Pd2Sb3Ba (No. 164) by ML-r2SCAN+rVV10 => K_0 67 GPa
Hf(0001)/ZrN(001) by ML-r2SCAN+rVV10 (remark: this method failed a lab check) => separation work 3.04 J/m2
NiMnMgNa3O6 (No. 1) by ML-r2SCAN+U (remark: without LO-TO splitting) => highest-frequency Γ mode without LO–TO splitting 618 cm^-1
YBa2GeSe5 (No. 36) by ML-r2SCAN+rVV10 => intraband plasma frequency 2.01 eV
C19H14NOPS (P-1) by ML-r2SCAN+rVV10 => K_0 11.4 GPa
Rh4RuOs3Ir3CoY2 (No. 107) by ML-r²SCAN => enthalpy of formation -0.24 eV per atom
amorphous Al55Te40B5 oxynitride with 50% N by ML-r²SCAN (remark: a learned potential made the glass) => low-frequency dielectric constant 14.1
RhCoSr2O6 (No. 6) by ML-HSE06 => predicted E_gap 0.11 eV
YIrPdBi2 (P4/nmm) by ML-r²SCAN => enthalpy of formation -0.45 eV per atom
Y5Sb4Se (Immm), (011) surface by ML-r2SCAN+rVV10 => work function Φ 3.40 eV
Pb(110)–ML SnSe2 interface by ML-r2SCAN+rVV10 => unrelaxed separation energy per unit area 0.70 J/m2
Nb (Im-3m), dilute Sn solute by ML-r²SCAN => enthalpy of solution from the pure element -0.80 eV